Estimated by a model fitted to DFT

Crystal & Method & Remark & Work of separation [J/m²] \\
\hline
film of hexagonal V$_{2}$AlC(0001) on tetragonal HfO$_{2}$(100) & surrogate r2SCAN+rVV10 & this method failed a lab check: work of separation & 2.4 \\
P4/nmm InBi(001) on Fm-3m Ir(111) & surrogate r2SCAN+rVV10 & - & 2.3 \\